Formula & Space group & System & Functional & Remark & Result \\
\hline
Zn$_{6}$V$_{2}$Ti$_{6}$ZrO$_{22}$ & P$\bar{1}$ & - & ML-r2SCAN & - & shear modulus of elasticity 68 GPa \\
LiNaKPS$_{4}$ & Pmmn & - & ML-r2SCAN & - & static ε$_{r}$ 7.7 \\
Fe$_{9}$Cr$_{2}$Y(0001) slab & R$\bar{3}$m & - & ML-r2SCAN & - & O adsorption energy (r2SCAN) -1.75 eV \\
GaAsSe3 & Pbcm & - & ML-r2SCAN & - & static ε$_{r}$ 15.2 \\
Ca$_{5}$O$_{13}$P$_{3}$ & P6$_{3}$/m & - & ML-r2SCAN & - & m$_{e}$* 10.6 m_e \\
BiIn$_{4}$Y$_{2}$LaO$_{12}$ & P1 & - & ML-r2SCAN+U & without LO-TO splitting & maximum zone-center phonon frequency (no LO-TO splitting) 606 1/cm \\
AgCuY$_{2}$ & P4/mmm & - & ML-r2SCAN & - & predicted energy gap 0.00 eV \\
non-crystalline (Ga$_{2}$O$_{3}$)$_{0.325}$(GeO$_{2}$)$_{0.371}$(WO$_{3}$)$_{0.305}$ & - & - & ML-r2SCAN+rVV10 & a learned potential made the glass & Young's modulus of elasticity 55 GPa \\
InCd$_{2}$SbO$_{6}$ & R3 & - & ML-r2SCAN & - & m$_{h}$* 4.0 m_e \\
NiV$_{2}$TiZr$_{2}$(100) slab & I4 & - & ML-RPBE & - & C adsorption energy (RPBE) 0.12 eV \\
BaMo$_{4}$O$_{16}$P$_{2}$ & I$\bar{4}$2m & Nb dopant on a Mo site & ML-r2SCAN with HSE06 band edges & further charges may be stable & (0/−) charge transition level above the VBM 2.33 eV \\
non-crystalline Ag$_{24}$In$_{18}$Te$_{34}$Se$_{24}$ (at.%) & - & - & ML-r2SCAN & a learned potential made the glass & static relative permittivity 23.6 \\
monolayer GaSe on VTe2 & - & - & ML-r2SCAN+rVV10 & - & unrelaxed interfacial cleavage energy 0.25 J/m^2 \\
Im-3m Ta(110) on I4/mmm Mn2Au(110) & - & - & ML-r2SCAN+rVV10 & this method failed a lab check & W$_{sep}$ 4.01 J/m^2 \\
Pt$_{4}$Pd$_{3}$La & I4/mmm & - & ML-r2SCAN & - & formation energy from the elements -0.48 eV per atom \\
amorphous Al42La32Hf26 oxide & - & - & ML-r2SCAN & a learned potential made the glass & static relative permittivity 16.8 \\